Estimates, from a fitted model

# ML-estimated band gap [electron volts]; ML-estimated formation enthalpy [eV atom⁻¹]
cesium niobium silver telluride (CsNbAg2Te4) is 1.31 -0.49
strontium magnesium phosphide (SrMg2P2) is 2.09 -1.13
lithium aluminum oxide (Li3AlO3) is 7.19 -2.68
TiTlPb2Br9 is 2.36 -1.10
NiHgH10C12N10 is 3.15 0.22
Li3ZnHV2O8 is 3.16 -2.24
BiMgO3 is 2.14 -1.88
SbBr3Cl8 is 2.14 -0.47
PrPdBi intermetallic is 0.11 -1.06
NbAgP2S6 is 1.48 -0.52
ZrGeTe3 is 0.42 -0.68
Na3SiMoClO6 is 4.07 -2.37
Na2Cd2TeO6 is 3.11 -1.54
K2Ga3AgSe6 is 1.94 -0.91
Gd0.08Ag0.92TlS2 is 1.46 -0.29
lanthanum bismuth scandium oxide (LaBiSc2O6) is 3.28 -3.18